formula; symmetry; system; theory; remark; IP [eV]
GaSb; F-43m; (110) surface; ML-LDA; -; 4.66
sodium strontium tantalum oxide NaSr3TaO6; R-3c; (11-20) slab; ML-r²SCAN+rVV10; -; 3.81
zinc nickel manganese oxide ZnNiMnO4; Imma; (011) slab; ML-r²SCAN; -; 4.47
barium magnesium arsenide BaMg2As2; P-3m1; (01-11) slab; ML-r²SCAN; -; 3.77
manganese magnesium aluminum telluride MnMgAlTe3; C222; (001) slab; ML-r²SCAN; -; 5.25
TlBiS2 (thallium bismuth disulfide); P63/mmc; (0001) slab; ML-r²SCAN+rVV10; -; 4.41
CaHo2TiN4; I-4m2; (001) surface; ML-r²SCAN; 4f levels left out; 3.19
(101) ordered ScCd0.5Hg1.5Te0.75Se2.25 surface; C2; -; ML-r²SCAN+rVV10; -; 5.50
(201) CaAs2O6 surface; C2/m; -; ML-r²SCAN; -; 7.51
calcium hafnium selenide Ca6HfSe8; Fm-3m; (110) slab; ML-r²SCAN+rVV10; -; 4.72
(103) AgBaLiGeTe4 surface; I-4; -; ML-r²SCAN; -; 5.00
Sc2S3 (discandium trisulfide); R-3c; (01-12) slab; ML-r²SCAN; -; 6.14